Estimates for ideal, clean interfaces

ThRh<sub>3</sub>(111) grown on ε-GaSe(0001) was studied in ML-predicted r2SCAN+rVV10 (remark: this method failed a lab check: work of separation), where its work of separation equals 1.1 J/m^2.

Ti<sub>3</sub>AlC<sub>2</sub>(0001) grown on TiSb<sub>2</sub>(101) was studied in ML-predicted r2SCAN+rVV10, where its work of separation equals 3.3 J/m^2.

P63/mmc Hf2S(10-12) on R-3m RbDyO2(10-11) was studied in ML-predicted r2SCAN+rVV10 (remark: this method failed a lab check: work of separation), where its work of separation equals 1.7 J/m^2.

Within ML-predicted r2SCAN+rVV10, TiSi<sub>2</sub>(010) (Fddd) grown on ThN(111) is found to have a work of separation of 2.7 J/m^2.